Surrogate-model predictions

Formula, Theory, Remark, Work of separation [J/m²]
P4/nmm TaMoN(001) on Pnma Ca2Sn(100), ML-r2SCAN+rVV10, this method failed a lab check: work of separation, 0.9
tetragonal NbP (103) grown on hexagonal CuS (0001), ML-r2SCAN+rVV10, -, 1.5
monoclinic Ta2Se3 (10-1) grown on cubic Sc2O3 (100), ML-r2SCAN+rVV10, this method failed a lab check: work of separation, 0.9
tetragonal Cu2CdSnS4 (001) grown on rhombohedral LaAlO3 (01-12), ML-r2SCAN+rVV10, -, 1.2
orthorhombic Rh2O3 (100) grown on cubic ZnS (110), ML-r2SCAN+rVV10, -, 1
ScPO4 (100)–Cu (111) interface, ML-r2SCAN+rVV10, this method failed a lab check: a work of adhesion's change between two substrates, 0.7
tetragonal TaP (001) grown on tetragonal TiAl3 (112), ML-r2SCAN+rVV10, -, 4.5
cubic Ca3SnO (100) grown on cubic ZnAl2S4 (100), ML-r2SCAN+rVV10, -, 1.2
orthorhombic CrB4 (101) grown on tetragonal Ga2AsP (100) [zincblende (110)], ML-r2SCAN+rVV10, this method failed a lab check: work of separation, 1.7
Fm-3m K2PdCl6(111) on R-3m Ba2NF(01-12), ML-r2SCAN+rVV10, -, 1
I41/amd WB(001) on P6/mmm ScB2(0001), ML-r2SCAN+rVV10, -, 4.8
Fm-3m HgPo(110) on P63/mmc Ta2AlC(0001), ML-r2SCAN+rVV10, -, 2.9
tetragonal Dy2O2Te (101) grown on trigonal MgI2 (0001), ML-r2SCAN+rVV10, -, 0.3
hexagonal TaSi2 (0001) grown on trigonal SrZn2P2 (0001), ML-r2SCAN+rVV10, this method failed a lab check: work of separation, 1.7
Mo(110) on LaInO3(010) (orthorhombic perovskite structure), ML-r2SCAN+rVV10, this method failed a lab check: a work of adhesion's change between two substrates, 2.9
rhombohedral RbLaS2 (10-14) grown on hexagonal SrIn2P2 (10-10), ML-r2SCAN+rVV10, -, 0.6